Estimated by a model fitted to DFT

| Compound | Symmetry | Case | Functional | Remark | Result |
|---|---|---|---|---|---|
| sapphire (Al2O3) | - | interstitial N in the first coordination shell of the Cl interstitial | estimated HSE06 | shallow levels aren't counted | E_C − ε(0/-1) 3.69 eV |
| wurtzite BeO | - | mobile interstitial Fe, q = +2 | ML-HSE06 | - | long-range migration barrier 1.66 eV |
| rock-salt MgO | - | S substituting for O and a single Cl interstitial side by side | ML-estimated HSE06 | - | pair binding energy (S_O(0) + Cl_i(+1) → S_O–Cl_i(+1)) 0.6 eV |
| 4H-SiC | - | In in place of one C atom paired with an extra, interstitial N atom | ML-predicted HSE06 | - | binding energy with pair and constituents neutral 1.02 eV |
| zinc-blende SiGe | F-43m | Sb on the Si site paired with a Cu atom at an interstitial site, an ordered alloy | surrogate HSE06 | - | neutral-state association energy 0.67 eV |
| w-AlN | - | manganese atom occupying an aluminum site next to a nitrogen atom at an interstitial site | ML-HSE06 | - | reaction energy gain for Mn_Al(0) + N_i(0) → Mn_Al–N_i(0) 1.7 eV |
| crystalline InGaZnO4, with Ga and Zn ordered in rows | - | Fe on Zn's site next to Mg on Zn's site | surrogate HSE06 | shallow levels aren't counted | transition level above valence band (+2/+1) 0 eV |
| ZnSe | - | P_Se–V_Se pair with charge +1, zinc-blende | ML-estimated r2SCAN | - | migration enthalpy 1.73 eV |
| wurtzite GaN | - | complex of nitrogen at a gallium site and tantalum on the gallium site | surrogate HSE06 | shallow levels aren't counted | (+1/0) level measured from the valence band maximum 2.49 eV |
| LiTaO3 | R3c | migration of interstitial S, rhombohedral, charge -2 | estimated r2SCAN | - | long-range migration barrier 1.14 eV |
| zinc-blende InP | - | single Na interstitial immediately neighbouring a vacancy left by a missing In atom | ML-HSE06 | shallow levels aren't counted | 0/-1 level, VBM-referenced 0.3 eV |
| HfO2 | - | Ti(i) in charge state 0, polar orthorhombic | ML-estimated HSE06 | - | migration energy 2.38 eV |
| ZrO2 | P42/nmc | +2 state of the interstitial Ba atom, tetragonal | estimated r2SCAN | - | long-range migration barrier 2.31 eV |
| silicon | - | complex of the P_Si substitutional defect and one C atom in place of a host Si atom at nearest-neighbour separation | ML-estimated HSE06 | - | energy lowering upon pairing, C_Si(0) + P_Si(+1) + e⁻ → C_Si–P_Si(0) -0.09 eV |
| cuprite Cu2O | - | single H interstitial in the first coordination shell of a single P atom replacing Cu | ML-HSE06 | - | binding energy of the neutral pair 0.43 eV |
| A-La2O3 | - | Nb atom occupying a La site next to P substituting for La | ML-estimated HSE06 | shallow levels aren't counted | thermodynamic charge transition level (+4/+2) from the valence band 3.55 eV |
| SiO2 | P3221 | C(O) diffusing via V(O) carrying total charge +2, α-quartz | estimated r2SCAN | - | migration enthalpy 3.78 eV |
| α-quartz GeO2 | P3121 | C occupying one O site directly beside the V_Ge defect | surrogate HSE06 | - | binding energy (positive if they attract) (C_O(+2) + v_Ge(0) → C_O–v_Ge(+2)) 7.46 eV |
| β-Ga2O3 | - | mobile interstitial Pd with charge 0 | ML-predicted r2SCAN | - | activation energy for migration 0.31 eV |
| C (carbon) | Fd-3m | defect pair of a Sb substitutional and interstitial vanadium | ML-predicted DFT-HSE06 | shallow levels aren't counted | (0/+) level relative to the valence band maximum 3.25 eV |
| beta-Si3N4 | P63/m | S on N's site next to Si on N's site | estimated HSE06 | - | neutral complex dissociation energy 2.7 eV |
| WSe2 | P63/mmc | H migration by the interstitial mechanism, bulk 2H, charge -1 | ML-estimated r2SCAN | - | migration energy 0.95 eV |
| zinc-blende GaP | - | mobile interstitial Te [-2] | estimated HSE06 | - | rate-limiting migration barrier 1.18 eV |
| rhombohedral LaAlO3 | - | single S atom replacing O immediately neighbouring F occupying one O site | ML-HSE06 | - | complex binding energy with E_F at the valence band's top -0.66 eV |
| bixbyite In2O3 | Ia-3 | Mo on In's site next to interstitial vanadium (V, which isn't a vacancy) | ML-estimated HSE06 | - | binding energy (positive if they attract) (Mo_In(+1) + vanadium_i(+1) + e⁻ → Mo_In–vanadium_i(+1)) 0.49 eV |
| cubic ZnS | - | single Re atom replacing Zn with the P_Zn substitutional defect as its nearest neighbour | ML-estimated HSE06 | - | binding energy for all-neutral constituents 1.14 eV |
| hexagonal BN | - | nearest-neighbor pair of a B vacancy and In substituting for B | surrogate HSE06 | shallow levels aren't counted | thermodynamic charge transition level (+1/0) from the valence band 1.01 eV |